Surrogate-model predictions

Task: estimate the estimated r2SCAN+rVV10 result for the nickel diantimonide (010) (Pnnm)/VIr₃(110) (Pm-3m) interface.
Answer: work of separation W_sep 3.4 J/m2

Task: estimate the estimated r2SCAN+rVV10 result for the scandium antimonide (100) (Fm-3m)/SrNbO₃(010) (Pnma) interface.
Answer: work of separation W_sep 1.69 J/m2

Task: estimate the estimated r2SCAN+rVV10 result for the barium orthostannate (001) (I4/mmm)/magnesium aluminate (100) (Fd-3m) interface.
Answer: work of separation W_sep 1.33 J/m2

Task: estimate the estimated r2SCAN+rVV10 result for the sodium bismuthate (0001) (R-3)/potassium phosphide (10-10) (P6₃/mmc) interface.
Answer: work of separation W_sep 1.1 J/m2

Task: estimate the estimated r2SCAN+rVV10 result for the YPo(100) (Fm-3m)/molybdenum(100) (Im-3m) interface.
Answer: work of separation W_sep 2.6 J/m2

Task: estimate the estimated r2SCAN+rVV10 result for the SrMg(110) (Pm-3m)/ThRh₃(111) (Pm-3m) interface.
Answer: work of separation W_sep 2.45 J/m2

Task: estimate the estimated r2SCAN+rVV10 result for the TmIn₃(110) (Pm-3m)/lutetium nitride (100) (Fm-3m) interface (remark: this method failed a lab check: work of separation).
Answer: work of separation W_sep 1.22 J/m2

Task: estimate the estimated r2SCAN+rVV10 result for Fm-3m Li3Sb(111) on P4mm BaTiO3(210).
Answer: work of separation W_sep 1.51 J/m2

Q: What does estimated r2SCAN+rVV10 give for the Pt₂B(0001) (P6₃/mmc)/tantalum dioxide (100) (P4₂/mnm) interface?
A: The work of separation W_sep is 1.54 J/m2.

Task: estimate the estimated r2SCAN+rVV10 result for the Pt₂Ge₃(100) (Pnma)/boron subphosphide (01-12) (R-3m) interface (remark: this method failed a lab check: work of separation).
Answer: work of separation W_sep 2.97 J/m2

Q: What does estimated r2SCAN+rVV10 give for Fm-3m Co2MnSi(110) on Cc Cu2SiSe3(010) (remark: this method failed a lab check: work of separation)?
A: The work of separation W_sep is 1.94 J/m2.

Q: What does estimated r2SCAN+rVV10 give for the aluminum diboride (0001) (P6/mmm)/beryllium oxide (0001)A (P6₃mc) interface (remark: this method failed a lab check: work of separation)?
A: The work of separation W_sep is 2.45 J/m2.

Task: estimate the estimated r2SCAN+rVV10 result for R3m MoS2(0001) on P-3m1 HfS2(0001).
Answer: work of separation W_sep 0.28 J/m2

Q: What does estimated r2SCAN+rVV10 give for the zirconium(0001) (P6₃/mmc)/potassium phosphide (10-10) (P6₃/mmc) interface (remark: this method failed a lab check: work of separation)?
A: The work of separation W_sep is 0.84 J/m2.

Task: estimate the estimated r2SCAN+rVV10 result for the nickel monosilicide (111) (Pnma)/platinum(111) (Fm-3m) interface.
Answer: work of separation W_sep 4.45 J/m2

Q: What does estimated r2SCAN+rVV10 give for the silver thiophosphate (010) (Pmn2₁)/InGaN₂(110) (Pmc2₁) [wurtzite (10-10)] interface?
A: The work of separation W_sep is 0.74 J/m2.

Q: What does estimated r2SCAN+rVV10 give for the yttrium disilicide (101) (I4₁/amd)/holmium monosulfide (100) (Fm-3m) interface?
A: The work of separation W_sep is 1.44 J/m2.

Q: What does estimated r2SCAN+rVV10 give for AgMg(110)/yttrium orthosilicate (001) (remark: this method failed a lab check: a work of adhesion's change between two substrates)?
A: The work of separation W_sep is 0.94 J/m2.

Q: What does estimated r2SCAN+rVV10 give for the selenium(10-10) (P3₁21)/barium ditelluride (112) (I4/mcm) interface?
A: The work of separation W_sep is 0.41 J/m2.

Q: What does estimated r2SCAN+rVV10 give for the BaNbO₃(110) (Pm-3m)/beryllium selenide (110) (F-43m) interface (remark: this method failed a lab check: work of separation)?
A: The work of separation W_sep is 1.36 J/m2.

Q: What does estimated r2SCAN+rVV10 give for the cobalt digermanide (201) (Cmce)/tetrapalladium sulfide (100) (P-42₁c) interface?
A: The work of separation W_sep is 3.18 J/m2.

Task: estimate the estimated r2SCAN+rVV10 result for the LaZn(111) (Pm-3m)/silver iodide (110) (F-43m) interface (remark: this method failed a lab check: work of separation).
Answer: work of separation W_sep 1.69 J/m2

Task: estimate the estimated r2SCAN+rVV10 result for the nickel diantimonide (101) (Pnnm)/NbRuSb(100) (F-43m) interface (remark: this method failed a lab check: work of separation).
Answer: work of separation W_sep 2.17 J/m2

Task: estimate the estimated r2SCAN+rVV10 result for Sr(111) on MgF2(101) (rutile structure) (remark: this method failed a lab check: a work of adhesion's change between two substrates).
Answer: work of separation W_sep 0.52 J/m2